Surrogate-model predictions for possibly hypothetical materials.

compound	theory	result
tetragonal Cu2ZnGeSe4(001)/orthorhombic Sr3As4(110)	ML-r²SCAN+rVV10 with HSE06 band edges	barrier height for holes going from Cu2ZnGeSe4 to Sr3As4 -0.10 eV
P41212 MgAs4(100) on P-421m BaS3(001)	ML-r²SCAN+rVV10 with HSE06 band edges	barrier height for holes going from MgAs4 to BaS3 1.16 eV